Estimates for ideal, clean interfaces

ML-r2SCAN+rVV10 run on titanium(101̄0)/Cu₃Al(100) interface finished: W_sep = 3.65 J m⁻²
ML-r2SCAN+rVV10 run on tungsten disilicide (101)–nickel monoaluminide (110) interface (remark: this method has passed no lab check, and failed one on pairs that react) finished: W_sep = 3.52 J m⁻²
ML-r2SCAN+rVV10 run on silver phosphate (110)/rhombohedral germanium telluride (112̄0) interface finished: W_sep = 1.02 J m⁻²
ML-r2SCAN+rVV10 run on aluminum(100)/tin dioxide (110) interface (remark: this method failed a lab check: work of separation) finished: W_sep = 2.01 J m⁻²
ML-r2SCAN+rVV10 run on CaAg(010)/titanium(0001) interface finished: W_sep = 2.01 J m⁻²
ML-r2SCAN+rVV10 run on P6/mmm MgB2(10-10) on P4/mbm Hf3Ge2(100) finished: W_sep = 4.62 J m⁻²
ML-r2SCAN+rVV10 run on Co₂FeSi(111)/hafnium ditelluride (0001) interface finished: W_sep = 1.75 J m⁻²
ML-r2SCAN+rVV10 run on LaGa₂(101̄2)/iridium(100) interface finished: W_sep = 4.04 J m⁻²
ML-r2SCAN+rVV10 run on gallium(100)/CaMg₂As₂(0001) interface (remark: this method failed a lab check: work of separation) finished: W_sep = 1.01 J m⁻²
ML-r2SCAN+rVV10 run on La(111) on GeO2(110) (rutile structure) (remark: this method failed a lab check: a work of adhesion's change between two substrates) finished: W_sep = 2.76 J m⁻²
ML-r2SCAN+rVV10 run on Pnma Ir2Si(001) on P63/m Si3N4(10-10) (remark: this method failed a lab check: work of separation) finished: W_sep = 2.64 J m⁻²
ML-r2SCAN+rVV10 run on thallium antimony telluride (0001)/AgScSe₂(101̄0) interface finished: W_sep = 0.35 J m⁻²
ML-r2SCAN+rVV10 run on Au(111) on MoB(110) (α-MoB structure) (remark: this method has passed no lab check, and failed one on pairs that react) finished: W_sep = 2.6 J m⁻²
ML-r2SCAN+rVV10 run on Pm-3m TbMg(100) on P-31m Ta2N(0001) finished: W_sep = 3.67 J m⁻²
ML-r2SCAN+rVV10 run on aluminum(100)/iridium oxide (110) interface finished: W_sep = 4 J m⁻²
ML-r2SCAN+rVV10 run on Pnma IrSi(010) on P-3m1 CaCd2Sb2(0001) (remark: this method failed a lab check: work of separation) finished: W_sep = 1.39 J m⁻²